According to ML-r2SCAN meta-GGA, a largely disordered ZrPb/a-Al2O3 stack, with 4.5 O/nm² at the interface (remark: a learned potential made the glass) has a rigid work of separation of 2.83 J/m^2.

According to ML-r2SCAN meta-GGA, a crystalline Hf3WN4/a-Al2O3 stack (remark: a learned potential made the glass) has a rigid work of separation of 1.05 J/m^2.